# Values estimated by a neural network (not first-principles results)

With ML-r²SCAN+rVV10 and PBEsol+U, we obtain for Sc₈AsP₇S₃₂ (C2/m) a low-frequency dielectric constant of 10.9.
With ML-hybrid DFT (HSE06), we obtain for Na2GeTeO6 (R3) a low-frequency dielectric constant of 7.8.
Calculations on Ca3Al2S6 (C2/c) with ML-r²SCAN and r²SCAN+rVV10 yield a low-frequency dielectric constant of 12.3.
With ML-r²SCAN and r²SCAN+rVV10, we obtain for TlUCl6 (C2/m) a low-frequency dielectric constant of 8.8.